These calculated values have been blurred a little, so none is exact.

Checked the approximate DFT (r2SCAN) activation energy of diffusion for W migration by the vacancy mechanism in Ti (P63/mmc, hcp, on Ti's site, paired with a vacancy of Ti) and got 2.71 eV.
Based on approximate DFT (r2SCAN), the activation energy of diffusion for diffusion of Mo-site Si via Mo vacancies in bcc Mo (Im-3m, cubic) is estimated at about 4.1 eV.
Here the activation energy of diffusion for In migration by the vacancy mechanism in Mo (Im-3m, bcc, on Mo's site, paired with a vacancy of Mo) is given by approximate DFT (r2SCAN) as about 3.64 eV.
Question: For diffusion of Ta-site Mn via Ta vacancies in bcc Ta (Im-3m, cubic), what is the activation energy of diffusion in approximate DFT (r2SCAN)? Answer: 3.90 eV.
For reference, the approximate DFT (r2SCAN) activation energy of diffusion for diffusion of Ta-site Zr via Ta vacancies in bcc Ta (Im-3m, cubic) is 3.08 eV.
Method: approximate DFT (r2SCAN); property: activation energy of diffusion; structure: Ge migration by the vacancy mechanism in Ru (P63/mmc, hcp, on Ru's site, paired with a vacancy of Ru); value: about 5.00 eV.
Entry for diffusion of Nb-site Al via Nb vacancies in bcc Nb (Im-3m, cubic): approximate DFT (r2SCAN) activation energy of diffusion = about 3.34 eV.
Within the approximate DFT (r2SCAN) approximation, the activation energy of diffusion for diffusion of Al-site Zn via Al vacancies in fcc Al (Fm-3m, cubic) takes the value 1.9 eV.
If approximate DFT (r2SCAN) is used for Au migration by the vacancy mechanism in Pt (Fm-3m, fcc, on Pt's site, paired with a vacancy of Pt), the resulting activation energy of diffusion is about 2.3 eV.
System: diffusion of Co-site W via Co vacancies in hcp Co (P6₃/mmc, hexagonal); functional: approximate DFT (r2SCAN); activation energy of diffusion: 2.77 eV.
[approximate DFT (r2SCAN)] The activation energy of diffusion for diffusion of Nb-site Al via Nb vacancies in bcc Nb (Im-3m, cubic) is about 3.0 eV.
Property: activation energy of diffusion; system: diffusion of Ir-site Cr via Ir vacancies in fcc Ir (Fm-3m, cubic); approximate DFT (r2SCAN) value: 4.34 eV.
For reference, the approximate DFT (r2SCAN) activation energy of diffusion for Mn migration by the vacancy mechanism in Ru (P63/mmc, hcp, on Ru's site, paired with a vacancy of Ru) is about 5.24 eV.
The value we adopt for the approximate DFT (r2SCAN) activation energy of diffusion of diffusion of Co-site Ru via Co vacancies in hcp Co (P6₃/mmc, hexagonal) is 2.57 eV.
The entry for diffusion of Ni-site Ta via Ni vacancies in fcc Ni (Fm-3m, cubic) records the approximate DFT (r2SCAN) activation energy of diffusion as about 2.2 eV.
Approximate DFT (r2SCAN) predicts the activation energy of diffusion for diffusion of Ru-site Pd via Ru vacancies in hcp Ru (P6₃/mmc, hexagonal) to be about 4.62 eV.
In the case of diffusion of Rh-site Cu via Rh vacancies in fcc Rh (Fm-3m, cubic), the activation energy of diffusion from approximate DFT (r2SCAN) is 3.60 eV.
